Estimates, from a fitted model

# ML-estimated dielectric constant; ML-estimated volume per atom [Å³]
BaHf(GeO<sub>3</sub>)<sub>3</sub> = 9 15.14
Sr<sub>3</sub>Al<sub>0.9</sub>In<sub>0.1</sub>As<sub>3</sub> = 15 28.5
BaPO<sub>2</sub>F<sub>3</sub> = 7.3 14.64
Pb2CN2O3 = 22 15.46
Bi<sub>0.42</sub>Y<sub>0.58</sub>VO<sub>4</sub> = 23 13.51
Rb<sub>2</sub>Ba<sub>3</sub>Sr<sub>9</sub>Pt<sub>3</sub>O<sub>19</sub> = 13 16.03
LiSrPO<sub>4</sub> [Cmcm] = 9 12.35
Cs<sub>4</sub>Rb<sub>2</sub>Co<sub>2</sub>O<sub>5</sub> = 10 24.5
ScC<sub>4</sub>BrO<sub>10</sub> = 5.8 16.41
CsTi<sub>2</sub>BiO<sub>6</sub> = 71 14.06
SmVTe<sub>4</sub>IrS<sub>2</sub> = 19 24.3
Ba<sub>2</sub>Mg<sub>0.92</sub>Zn<sub>0.08</sub>WO<sub>6</sub> = 19 13.32
Na3Nd3C2O10 = 13 13.22
CsTaO<sub>3</sub> = 130 17.42
Cs<sub>4</sub>V<sub>21</sub>S<sub>25</sub> = 12 18.93
Co<sub>2</sub>TeBr<sub>2</sub>O<sub>3</sub> = 8 18.78
Zr<sub>2</sub>Zn<sub>2</sub>SiO<sub>8</sub> = 16 11.57
SnTe<sub>0.1</sub>Se<sub>0.9</sub> = 66 27.6
Ag<sub>2</sub>Sb<sub>8</sub>Te<sub>13</sub> = 110 30.6
Ge3PbO8 = 16 10.47
Li<sub>8</sub>Nb<sub>7</sub>PO<sub>24</sub> = 32 10.84
Sr<sub>2</sub>Zn<sub>0.03</sub>CrNi<sub>0.97</sub>O<sub>6</sub> = 16 11.92
SrEr<sub>2</sub>CuO<sub>5</sub> [Pnma] = 16 12.96
Ba2ZnPd2O7 = 13 14.25